Estimated by a model fitted to DFT

YSi(111) on top of Li2Se(110)
functional: ML-r2SCAN+rVV10
remark: this method failed a lab check: work of separation
interface separation energy: 0.65 J/m²